Values estimated by a neural network for known or invented materials

At the ML-r²SCAN+U level, Al2CdHgB2Ru2O12 (I4/mmm) (at 300 K) shows a lattice part of the thermal conductivity along c of 4.2 W/m-K.
At the ML-DFT-r2SCAN level, hexagonal Mg$_3$GaAl$_3$Ge$_2$ (P$\bar{6}$2m) shows a R(650 nm) of 61.9 %.
According to ML-DFT-r2SCAN, tetragonal AgPmSe$_2$ (I$\bar{4}$2d) has a largest longitudinal piezoelectric stress constant of 0.22 C/m².
At the ML-r²SCAN+U level, tetragonal MgRuGaO$_4$ (P4$_1$22) shows a bulk modulus B of 197 GPa.
At the ML-r²SCAN+rVV10 level, orthorhombic YAlO$_3$(001) deposited on trigonal GaPO$_4$(0001), fit 2 shows a dipole potential step across the interface of -1.11 eV.
At the ML-DFT-r2SCAN level, tetragonal Ir$_7$P (P4/mmm) shows a V/N of 14.1 Å³/atom.
At the ML-DFT-r2SCAN level, cubic NiCo$_4$S$_8$ (F$\bar{4}$3m) shows a zero-point energy of 47.0 meV/atom.
At the ML-r²SCAN+U level, monoclinic NaTlF$_4$ (P2$_1$/c) shows a hole DOS effective mass of 9.7 m_0.
At the ML-r²SCAN+rVV10 level, RbPdSbS4 (I4/mcm) shows a density of 3.59 g/cm3.
According to ML-DFT-r2SCAN, orthorhombic V$_{12}$IrCa$_3$ (Pmmm) has a smallest intraband plasma frequency of 1.38 eV.
At the ML-r²SCAN+U level, monoclinic Rb$_2$AuUCl$_8$ (P2/m) shows a VB1–VB2 splitting in the spin channel of the VBM of 0.260 eV.
At the ML-r²SCAN+rVV10 shifted to the HSE06 gap level, rhombohedral Rb$_4$Er$_3$BiTe$_8$ (R$\bar{3}$m) shows a direct contribution to the absorption coefficient at 589 nm of 0.0 per μm.
According to ML-DFT-r2SCAN, rhombohedral Sr$_3$NaPtO$_6$ (R$\bar{3}$c) has a phonon contribution to the Helmholtz free energy (T = 600 K) of -82 meV/atom.
According to ML-DFT-r2SCAN, cubic Nd$_3$ScAs (Pm$\bar{3}$m) has a speed of longitudinal sound waves of 3.80 km/s.
At the ML-r²SCAN+rVV10 shifted to the HSE06 gap level, orthorhombic C$_8$H$_7$ClO (P2$_1$2$_1$2$_1$) shows an ideal solar conversion efficiency of a 0.5 micron thick PV cell without phonon-assisted absorption of 0.0 %.
According to ML-r²SCAN+rVV10, rhombohedral Ca$_2$AuSi (R3m) has an ε$_2$^inter(1 eV) of 20.5.
At the ML-DFT-r2SCAN level, orthorhombic Cs$_2$Li$_2$Mn$_2$V$_3$AsO$_{14}$ (Pmc2$_1$) shows an elastic anisotropy index Aᵁ of 0.75.
At the ML-DFT-PBEsol level, LaP2 (Cmcm) shows a V/N of 22.5 Å³/atom.
According to ML-DFT-r2SCAN, tetragonal Ti$_{11}$Co$_4$B$_6$O$_8$ (P4/mmm) has an energy of the lowest non-ferromagnetic order relative to the ferromagnetic state of -2 meV per magnetic atom.
At the ML-r²SCAN + SOC level, monoclinic YLaO$_2$Te (C2/m) shows a bandgap (r2SCAN, SOC included) of 1.91 eV.
According to ML-DFT-r2SCAN, LaMgPd4Ga2 (R-3m) has a solar energy absorption of an opaque layer of 31.1 %.
According to ML-DFT-r2SCAN, rhombohedral Sr$_2$Ca$_8$Mg$_3$Al$_7$ (R$\bar{3}$m) has an elastic anisotropy index Aᵁ of 0.217.
At the ML-DFT-r2SCAN level, triclinic CaV$_4$O$_{11}$ (P$\bar{1}$) shows a d(log moment)/d(log volume) of 0.19.
At the ML-r²SCAN shifted to the HSE06 gap + SOC level, Hg2US4 (Pbam) shows a Δn(589 nm) of 0.43.
According to ML-r²SCAN+U, triclinic Ni$_3$Mo$_5$F$_{28}$ (P$\bar{1}$) has a widest phononic band gap of 54 cm⁻¹.
At the ML-r²SCAN+rVV10 level, a-(SnO$_2$)$_{0.845}$(In$_2$O$_3$)$_{0.07}$(SiO$_2$)$_{0.086}$ (remark: a learned potential made the glass) shows a mean bond distance of 2.053 angstrom.
According to ML-DFT-r2SCAN, monoclinic Li$_2$NaAl$_3$F$_{12}$ (P2$_1$/m) (at 300 K) has a Λ$_{median}$ of heat-carrying phonons of 9.1 nm.
At the ML-DFT-r2SCAN level, orthorhombic Hf$_5$FeCo$_6$ (Immm) shows a spin polarization of the current of 55 %.
At the ML-DFT-r2SCAN level, monoclinic Ni$_2$VO$_3$(PO$_4$) (Cm) (at 300 K) shows a Λ$_{median}$ of heat-carrying phonons of 22.1 nm.
According to ML-DFT-r2SCAN, tetragonal Y$_2$FeZn$_4$ (P4/nmm) has a transverse wave speed c$_T$ of 2.59 km/s.
At the ML-DFT-r2SCAN level, monoclinic Sc$_3$ZnAl$_3$Sn$_2$ (P2$_1$/m) shows a R(550 nm) of 54.8 %.
At the ML-DFT-r2SCAN level, rhombohedral Ca$_4$MgZn$_3$ (R$\bar{3}$m) shows a figure of merit ρλ along the optimal transport axis of 12.4 ×10⁻¹⁶ Ω m².